Machine-learning estimates, not calculations

compound, method, remark, W_sep [J/m2]
cubic Au (111)/cubic ScNi2 (111) interface, ML-r2SCAN+rVV10, -, 3.28
P42/mnm MgF2(101) on Pnma NdGaO3(110), ML-r2SCAN+rVV10, -, 1.42
Ccce AuSn4(001) on Pmn21 Cu2ZnSiS4(110), ML-r2SCAN+rVV10, this method failed a lab check: work of separation, 0.4
Cmc21 Bi2SiO5(100) on I4/mmm Sr2TiO4(001), ML-r2SCAN+rVV10, -, 1.45
orthorhombic ScAlN2 (010) [wurtzite (10-10)]/cubic ZnSe (110) interface, ML-r2SCAN+rVV10, -, 1.02
cubic NbIr3 (100)/hexagonal YB2 (11-20) interface, ML-r2SCAN+rVV10, -, 4.39
hexagonal ScTe (10-11)/cubic TiIr3 (100) interface, ML-r2SCAN+rVV10, -, 3.95
orthorhombic TiGe2 (010)/hexagonal Mg (10-11) interface, ML-r2SCAN+rVV10, -, 1.6
tetragonal Nb3B2 (100)/orthorhombic Te2SO7 (010) interface, ML-r2SCAN+rVV10, this method failed a lab check: work of separation, 1.53
cubic Ra (100)/cubic YRh2 (110) interface, ML-r2SCAN+rVV10, -, 1.81
hexagonal Pt2Si3 (0001)/orthorhombic Pt3Ge2 (100) interface, ML-r2SCAN+rVV10, -, 3.22
cubic Na2Te (110)/cubic Dy2O3 (110) interface, ML-r2SCAN+rVV10, -, 0.75
tetragonal CoPt (101)/tetragonal FePd (101) interface, ML-r2SCAN+rVV10, -, 3.93
hexagonal V2AlC (0001)/monoclinic Lu2WO6 (100) interface, ML-r2SCAN+rVV10, this method failed a lab check: work of separation, 2.06
P42/mnm MoO2(001) on Pnma NiGe(001), ML-r2SCAN+rVV10, -, 1.48
orthorhombic CuSe2 (001)/cubic Ni (111) interface, ML-r2SCAN+rVV10, -, 2.66
orthorhombic LaRhO3 (001)/cubic Cu3VSe4 (110) interface, ML-r2SCAN+rVV10, -, 1.27
cubic Ti3InN (111)/hexagonal Zr (0001) interface, ML-r2SCAN+rVV10, -, 3.81
hexagonal NbGe2 (0001)/tetragonal ZrS (001) interface, ML-r2SCAN+rVV10, -, 1.41
hexagonal YSi2 (10-11)/trigonal IrGe4 (0001) interface, ML-r2SCAN+rVV10, -, 2
hexagonal Hf (0001)/orthorhombic YSi (001) interface, ML-r2SCAN+rVV10, -, 2.78
tetragonal La2BiO2 (101)/orthorhombic ZnCl2 (110) interface, ML-r2SCAN+rVV10, this method failed a lab check: work of separation, 1.06
orthorhombic SrRuO3 (100)/cubic PtIn2 (110) interface, ML-r2SCAN+rVV10, -, 1.53
Ti(0001) on ZnF2(110) (rutile structure), ML-r2SCAN+rVV10, this method failed a lab check: a work of adhesion's change between two substrates, 2.33